Estimates from a network trained on simulations for real and hypothetical materials:

cubic Zn27SeS26 in F-43m / ML-HSEsol / predicted Eg 3.19 eV
monoclinic Rb4AsCl3 in P21 / ML-HSE06 hybrid DFT / predicted Eg 1.41 eV
orthorhombic CuGaO(AsO4) in Pnma / ML-HSE06 hybrid DFT / predicted Eg 4.01 eV
orthorhombic AgInSnSe4 in Imma / ML-HSE06 hybrid DFT / predicted Eg 0.47 eV
triclinic KH3As4O12 in P1 / ML-HSE06 hybrid DFT / predicted Eg 5.05 eV
tetragonal PdGa2Se4 in I4/m / ML-HSE06 hybrid DFT / predicted Eg 1.93 eV
monoclinic Si12Br8F2N2 in P21/c / ML-HSE06 hybrid DFT / predicted Eg 1.69 eV
orthorhombic RbH2I in Pmmn / ML-HSE06 hybrid DFT / predicted Eg 5.59 eV
rhombohedral Li6TaS3SeI3 in R3 / ML-HSE06 hybrid DFT / predicted Eg 3.70 eV
triclinic Na4Ga3Ti3O12I in P1 / ML-HSE06 hybrid DFT / predicted Eg 4.81 eV
monoclinic Pd2BAs7F24 in Pm / ML-HSE06+D3 / predicted Eg 3.19 eV
α-La(IO3)3 / ML-HSE06 hybrid DFT / predicted Eg 4.88 eV
tetragonal ThBa8Sn4Hf3P16 in I-4 / ML-evGW0 / predicted Eg 1.81 eV
triclinic CoGaF6 in P-1 / ML-HSE06 hybrid DFT / predicted Eg 4.01 eV
triclinic Ag2W2O7 in P-1 / ML-HSE06 hybrid DFT / predicted Eg 2.97 eV
monoclinic BaGe(PO4)2 in C2/m / ML-HSE06 hybrid DFT / predicted Eg 6.60 eV
monoclinic Cs3HS2O8 in C2/m / ML-HSE06 hybrid DFT / predicted Eg 7.20 eV
rhombohedral NaNbSe2 in R-3m / ML-HSE06 hybrid DFT / predicted Eg 0.20 eV
tetragonal MgMn3Rh4S16 in I-4m2 / ML-HSE06 hybrid DFT / predicted Eg 0.00 eV
trigonal BiTeAt in P3m1 / ML-HSE06 hybrid DFT / predicted Eg 1.33 eV
CaSO4 in Pbcn / ML-HSE06 hybrid DFT / predicted Eg 7.85 eV
monoclinic BeSnHg7Se10 in P21/c / ML-evGW0 / predicted Eg 0.73 eV
tetragonal RbIn4Br5 in I4/m / ML-HSE06 hybrid DFT / predicted Eg 2.23 eV
LaYO2Se in P-3 / ML-HSE06 hybrid DFT / predicted Eg 3.48 eV